Machine-learned estimates follow: all values approximate what the named method would give, and none is a calculation or measurement. Some random noise has been added.

Estimated r²SCAN puts the film-substrate work of separation (including relaxation, with the impurity remaining on the surface where it is more stable) for the NiAl(110)/MoC(10-10) (tungsten carbide structure) interface with carbon impurities at 1.2e15 cm⁻² (remark: not checked against measurements) at about 2.21 J/m^2.
For an extra aluminum atom on the monolayer next to the manganese adatom in single-layer MoSe2, the binding energy (neutral pair relative to its separate neutral parts, positive if bound) expected from estimated HSE06 is 1.90 eV.
With exchange and correlation described by estimated r²SCAN, the best-site segregation energy for the Zn_Si substitutional defect sitting between the CaGe film and the Si(001) surface (remark: an idealized interface) is -0.91 eV.
For the binding energy E_b for neutral pair from neutral constituents (positive = bound) for a complex of Pt in an interstitial position and Ti in an interstitial position in wurtzite GaN (P6₃mc, hexagonal), the estimated HSE06 value is 2.3 eV.
Entry for an extra manganese atom between lattice sites where NbB meets Si(111) (remark: an idealized interface): estimated r²SCAN segregation energy per dopant atom = -2.33 eV.
Question: For a layer of Bi(0001) on a substrate of Mo-terminated SrMoO3(001) (cubic perovskite structure) with sulfur at a dose of 6.4e14 cm^-2 sandwiched between them (remark: this method has passed no lab check, and failed one on pairs that react), what is the relaxed separation work (lower of the values for leaving the impurity on the film or on the substrate) in estimated r²SCAN+rVV10? Answer: about 0.6 J/m^2.
